Surrogate-model predictions

Al(111) bonded to molybdenum disilicide-structured WSi$_2$(001) by ML-estimated r2SCAN+rVV10 (remark: this method has passed no lab check, and failed one on pairs that react) → work of separation (WoS) 2.51 J m-2
body-centered cubic W(111)/TlInS$_2$(10$\bar{1}$2) by ML-estimated r2SCAN+rVV10 (remark: this method failed a lab check: work of separation) → work of interfacial separation 2.45 J m-2
Co$_2$AlSi$_2$(01$\bar{1}$1)/TiSe$_2$(0001) by ML-estimated r2SCAN+rVV10 → work of interfacial separation 0.77 J m-2
Fd-3m Pd13Te3(111) on P63/mmc TaS2(0001) by ML-estimated r2SCAN+rVV10 → work of interfacial separation 1.48 J m-2
Li(100)/RuAl(110) by ML-estimated r2SCAN+rVV10 → work of interfacial separation 2.28 J m-2
Ti$_5$Si$_3$(10$\bar{1}$1)/Ta$_3$S$_2$(010) by ML-estimated r2SCAN+rVV10 → work of interfacial separation 1.84 J m-2
Au(100)/PdS(100) by ML-estimated r2SCAN+rVV10 (remark: this method failed a lab check: work of separation) → work of interfacial separation 1.49 J m-2
CuAu(101) bonded to O-terminated delafossite-structured PdCoO$_2$(0001) by ML-estimated r2SCAN+rVV10 (remark: this method has passed no lab check, and failed one on pairs that react) → work of separation (WoS) 2.68 J m-2
GaSb(110)/Si$_3$Ge(112) [diamond structure (110)] by ML-estimated r2SCAN+rVV10 → work of interfacial separation 1.52 J m-2
Ir$_2$P(110)/LiTl(100) by ML-estimated r2SCAN+rVV10 → work of interfacial separation 2.45 J m-2
ZrSi$_2$(001)/LuRh$_2$(100) by ML-estimated r2SCAN+rVV10 → work of interfacial separation 3.75 J m-2
Pt(111) bonded to CuAl2-structured Ta$_2$Si(101) by ML-estimated r2SCAN+rVV10 (remark: this method has passed no lab check, and failed one on pairs that react) → work of separation (WoS) 5.17 J m-2